* LiLaW₂O₈ (P-1): ML-DFT-r2SCAN mh 5.2 m_0